# Surrogate-model predictions for materials that may not exist

ML-GGA-PBEsol predicts that the (02-21) surface of TaVC2 [R-3m] has a work function of 4.02 eV.